Estimates from a network trained on simulations for known or invented materials:

Compound; Symmetry; Method; Hyperbolic spectral bandwidth Δ(ħω) [eV]
monoclinic AgPtS₄; C2/m; ML-r2SCAN+rVV10; 0.16
tetragonal La₂RhCo₇; P4̄m2; ML-r2SCAN; 0.00
Y5ScCu6; Immm; ML-r2SCAN; 0.00
tetragonal MgVAg₂; P4/mmm; ML-r2SCAN; 0.00
V7InAs2; I4/mmm; ML-r2SCAN; 0.00
In2YTiP; P4/mmm; ML-r2SCAN+rVV10; 0.00
monoclinic La₂Ga₃Ge₂; C2/m; ML-r2SCAN; 0.00
rhombohedral Ti₄SnC₂; R3̄m; ML-r2SCAN; 0.00
tetragonal MgInTa₃; I4mm; ML-r2SCAN; 0.00
tetragonal SrAg₂Al₂; P4/nmm; ML-r2SCAN; 0.00
Pd3La12Al; P4mm; ML-r2SCAN; 0.00
orthorhombic Sc₂MnIn₂; Ibam; ML-r2SCAN; 0.00
triclinic Sr₂Ca₁₃; P1̄; ML-r2SCAN; 0.00
tetragonal KTa₇Nb₂C₉; P4/mmm; ML-r2SCAN; 0.09
hexagonal Ba₂Au₆ZnSi; P6₃mc; ML-r2SCAN; 0.00
monoclinic NiTa₈Nb₂; C2/m; ML-r2SCAN; 0.00
monoclinic VAu₂BiSb; P2₁/m; ML-r2SCAN+rVV10; 0.00
hexagonal Ba₃Fe₃Ni₇Sn₆; P6̄m2; ML-r2SCAN; 0.00
tetragonal TaV₂B; P4/mmm; ML-r2SCAN; 0.00
tetragonal Ca₂Pd₃AuAs₄; P4̄m2; ML-r2SCAN; 0.00
PdCu4Sn; P-3m1; ML-r2SCAN; 0.00
La14Ni6SnRu3; Imma; ML-r2SCAN; 0.00
Ca3Sc2Rh3; Cmcm; ML-r2SCAN; 0.00
LaRhZn3; P21/m; ML-r2SCAN; 0.00
Y3Rh5; Cmcm; ML-r2SCAN; 0.00
tetragonal LaTa₂GaCuAu₁₀; I4mm; ML-r2SCAN; 0.00
orthorhombic Sc₆Al₆Cu₇Ge₇C₃; Fmmm; ML-r2SCAN; 0.00
orthorhombic Ce₂PSi₄; Cmcm; ML-r2SCAN; 0.00
monoclinic TaRhSi; P2₁/m; ML-r2SCAN; 0.00
tetragonal C₈Ru; I4/mmm; ML-r2SCAN; 0.00
orthorhombic Cu₂RuO₅; Imma; ML-r2SCAN; 0.13
Ca4Ga8Ir9Pt3; C2; ML-r2SCAN; 0.00